Predictions of a model fitted to DFT for real and hypothetical materials (not calculations).

At the ML-HSE06 with spin–orbit coupling level, the AlAs<sub>1−x</sub>Sb<sub>x</sub> (x = 0.1875)/Cd<sub>0.875</sub>Mg<sub>0.125</sub>S<sub>0.3125</sub>Se<sub>0.6875</sub> interface on a (110) InP substrate (remark: this method failed a lab check) shows a hole barrier from the first layer into the second of 1.0 eV.
At the ML-HSE06 with spin–orbit coupling level, Hg0.6875Zn0.1875Cd0.125Te/Hg0.375Mg0.625Te on Hg0.625Zn0.375Te(001) (remark: this method failed a lab check) shows a hole barrier from the first layer into the second of 0.5 eV.
At the ML-HSE06 with spin–orbit coupling level, the GaAs<sub>1−x</sub>Sb<sub>x</sub> (x = 0.625)/In<sub>x</sub>Al<sub>1−x</sub>As (x = 0.8125) interface on a (001) InP substrate (remark: this method failed a lab check) shows a hole barrier from the first layer into the second of 0.5 eV.
At the ML-HSE06 with spin–orbit coupling level, Si0.0625Ge0.9375/Si0.9375Sn0.0625 on Si0.25Ge0.75(001) (remark: this method failed a lab check) shows a hole barrier from the first layer into the second of 0.5 eV.
At the ML-HSE06 with spin–orbit coupling level, the Zn<sub>0.375</sub>Mg<sub>0.625</sub>Se<sub>0.375</sub>Te<sub>0.625</sub>/In<sub>0.1875</sub>Ga<sub>0.8125</sub>As<sub>0.875</sub>Sb<sub>0.125</sub> interface on a (110) InAs substrate (remark: this method failed a lab check) shows a hole barrier from the first layer into the second of -1.0 eV.
According to ML-HSE06 with spin–orbit coupling, the Al<sub>x</sub>Ga<sub>1−x</sub>As (x = 0.8125)/In<sub>0.25</sub>Al<sub>0.75</sub>As<sub>0.75</sub>P<sub>0.25</sub> interface on a (001) AlAs<sub>0.875</sub>Sb<sub>0.125</sub> substrate (remark: this method failed a lab check) has a hole barrier from the first layer into the second of 0.1 eV.
At the ML-HSE06 with spin–orbit coupling level, the In<sub>x</sub>Ga<sub>1−x</sub>As (x = 0.4375)/In<sub>0.4375</sub>Al<sub>0.1875</sub>Ga<sub>0.375</sub>As<sub>0.875</sub>P<sub>0.125</sub> interface on a (001) ZnSe<sub>0.25</sub>Te<sub>0.75</sub> substrate (remark: this method failed a lab check) shows a hole barrier from the first layer into the second of 0.1 eV.
At the ML-HSE06 with spin–orbit coupling level, In0.625Ga0.375As/ZnS0.3125Se0.6875 on Ge(110) (remark: this method failed a lab check) shows a hole barrier from the first layer into the second of 1.3 eV.
According to ML-HSE06 with spin–orbit coupling, the In<sub>x</sub>Ga<sub>1−x</sub>As (x = 0.75)/Al<sub>0.6875</sub>Ga<sub>0.3125</sub>As<sub>0.4375</sub>Sb<sub>0.5625</sub> interface on a (001) In<sub>0.8125</sub>Ga<sub>0.1875</sub>As substrate (remark: this method failed a lab check) has a hole barrier from the first layer into the second of -0.1 eV.
According to ML-HSE06 with spin–orbit coupling, the In<sub>x</sub>Ga<sub>1−x</sub>P (x = 0.4375)/In<sub>0.125</sub>Al<sub>0.875</sub>P<sub>0.8125</sub>Sb<sub>0.1875</sub> interface on a (001) Al<sub>0.625</sub>Ga<sub>0.375</sub>As substrate (remark: this method failed a lab check) has a hole barrier from the first layer into the second of 0.0 eV.
According to ML-HSE06 with spin–orbit coupling, In0.3125Ga0.6875As0.6875P0.3125/GaAs0.4375P0.5625 on Al0.6875Ga0.3125As(001) (remark: this method failed a lab check) has a hole barrier from the first layer into the second of 0.1 eV.
At the ML-HSE06 with spin–orbit coupling level, the Zn<sub>x</sub>Cd<sub>1−x</sub>Se (x = 0.4375)/Ge interface on a (001) Zn<sub>0.625</sub>Cd<sub>0.375</sub>Se substrate (remark: this method failed a lab check) shows a hole barrier from the first layer into the second of -1.4 eV.
According to ML-HSE06 with spin–orbit coupling, the In<sub>x</sub>Ga<sub>1−x</sub>As (x = 0.875)/In<sub>x</sub>Ga<sub>1−x</sub>Sb (x = 0.25) interface on a (001) InP substrate (remark: this method failed a lab check) has a hole barrier from the first layer into the second of -0.8 eV.
At the ML-HSE06 with spin–orbit coupling level, the MgS/Al<sub>0.875</sub>Ga<sub>0.125</sub>As<sub>0.1875</sub>P<sub>0.8125</sub> interface on a (001) InP substrate (remark: this method failed a lab check) shows a hole barrier from the first layer into the second of -1.8 eV.
At the ML-HSE06 with spin–orbit coupling level, the In<sub>0.3125</sub>Ga<sub>0.6875</sub>As<sub>0.3125</sub>Sb<sub>0.6875</sub>/GaSb interface on a (110) CdSe substrate (remark: this method failed a lab check) shows a hole barrier from the first layer into the second of -0.1 eV.
At the ML-HSE06 with spin–orbit coupling level, InAs/AlP on GaAs(001) (remark: this method failed a lab check) shows a hole barrier from the first layer into the second of 1.2 eV.
At the ML-HSE06 with spin–orbit coupling level, the In<sub>x</sub>Al<sub>1−x</sub>P (x = 0.8125)/GaP<sub>1−x</sub>Sb<sub>x</sub> (x = 0.9375) interface on a (110) InAs substrate (remark: this method failed a lab check) shows a hole barrier from the first layer into the second of -0.9 eV.
At the ML-HSE06 with spin–orbit coupling level, the InP/Hg<sub>0.25</sub>Cd<sub>0.75</sub>S<sub>0.375</sub>Se<sub>0.625</sub> interface on a (001) InP substrate (remark: this method failed a lab check) shows a hole barrier from the first layer into the second of 0.2 eV.
At the ML-HSE06 with spin–orbit coupling level, In0.9375Ga0.0625As/GaAs0.125Sb0.875 on Al0.0625Ga0.9375Sb(001) (remark: this method failed a lab check) shows a hole barrier from the first layer into the second of -0.5 eV.
According to ML-HSE06 with spin–orbit coupling, the In<sub>x</sub>Ga<sub>1−x</sub>As (x = 0.3125)/AlAs<sub>1−x</sub>Sb<sub>x</sub> (x = 0.75) interface on a (001) InP substrate (remark: this method failed a lab check) has a hole barrier from the first layer into the second of -0.2 eV.
At the ML-HSE06 with spin–orbit coupling level, the Cd<sub>x</sub>Zn<sub>1−x</sub>O (x = 0.125)/Mg<sub>0.3125</sub>Cd<sub>0.125</sub>Zn<sub>0.5625</sub>O interface on a (0001) GaN substrate (remark: this method failed a lab check) shows a hole barrier from the first layer into the second of 0.3 eV.
At the ML-HSE06 with spin–orbit coupling level, the In<sub>x</sub>Ga<sub>1−x</sub>As (x = 0.5625)/In<sub>x</sub>Al<sub>1−x</sub>As (x = 0.375) interface on a (110) InP substrate (remark: this method failed a lab check) shows a hole barrier from the first layer into the second of 0.3 eV.
According to ML-HSE06 with spin–orbit coupling, the CdS<sub>1−x</sub>Te<sub>x</sub> (x = 0.875)/Cd<sub>x</sub>Mg<sub>1−x</sub>Te (x = 0.25) interface on a (001) CdTe substrate (remark: this method failed a lab check) has a hole barrier from the first layer into the second of 0.4 eV.
According to ML-HSE06 with spin–orbit coupling, the InSb/In<sub>x</sub>Al<sub>1−x</sub>As (x = 0.875) interface on a (001) In<sub>0.875</sub>Al<sub>0.125</sub>Sb substrate (remark: this method failed a lab check) has a hole barrier from the first layer into the second of 0.3 eV.
At the ML-HSE06 with spin–orbit coupling level, the Al<sub>x</sub>Ga<sub>1−x</sub>N (x = 0.75)/Mg<sub>x</sub>Zn<sub>1−x</sub>O (x = 0.375) interface on a (0001) GaN substrate (remark: this method failed a lab check) shows a hole barrier from the first layer into the second of -0.2 eV.
According to ML-HSE06 with spin–orbit coupling, the GaAs<sub>1−x</sub>Sb<sub>x</sub> (x = 0.4375)/In<sub>0.4375</sub>Al<sub>0.4375</sub>Ga<sub>0.125</sub>As interface on a (001) GaSb substrate (remark: this method failed a lab check) has a hole barrier from the first layer into the second of 0.5 eV.
At the ML-HSE06 with spin–orbit coupling level, the In<sub>x</sub>Al<sub>1−x</sub>P (x = 0.625)/Al<sub>x</sub>Ga<sub>1−x</sub>As (x = 0.875) interface on a (001) In<sub>0.8125</sub>Al<sub>0.1875</sub>P substrate (remark: this method failed a lab check) shows a hole barrier from the first layer into the second of -0.2 eV.
According to ML-HSE06 with spin–orbit coupling, Zn0.5625Mg0.4375S0.375Te0.625/AlSb on GaSb(001) (remark: this method failed a lab check) has a hole barrier from the first layer into the second of -0.9 eV.
According to ML-HSE06 with spin–orbit coupling, the InP<sub>1−x</sub>Sb<sub>x</sub> (x = 0.375)/In<sub>0.25</sub>Al<sub>0.25</sub>Ga<sub>0.5</sub>As interface on a (001) InP substrate (remark: this method failed a lab check) has a hole barrier from the first layer into the second of 0.5 eV.
According to ML-HSE06 with spin–orbit coupling, the GaAs<sub>1−x</sub>Sb<sub>x</sub> (x = 0.4375)/Hg<sub>0.375</sub>Mg<sub>0.625</sub>S<sub>0.9375</sub>Se<sub>0.0625</sub> interface on a (110) GaAs substrate (remark: this method failed a lab check) has a hole barrier from the first layer into the second of 2.0 eV.
At the ML-HSE06 with spin–orbit coupling level, In0.9375Al0.0625As0.875Sb0.125/GaP0.5Sb0.5 on In0.6875Ga0.3125As(001) (remark: this method failed a lab check) shows a hole barrier from the first layer into the second of -0.1 eV.
At the ML-HSE06 with spin–orbit coupling level, the In<sub>0.5</sub>Ga<sub>0.5</sub>As<sub>0.625</sub>P<sub>0.375</sub>/Zn<sub>x</sub>Mg<sub>1−x</sub>Se (x = 0.4375) interface on a (001) InP substrate (remark: this method failed a lab check) shows a hole barrier from the first layer into the second of 1.2 eV.